| crystal | symmetry | theory | electron mass (in the ab plane) [m_e] |
|---|---|---|---|
| SeBrO3F3 | R-3 | ML-r2SCAN+rVV10 | 2.24 |
| zinc silicon diarsenide (ZnSiAs2) | I-42d | ML-r²SCAN | 0.31 |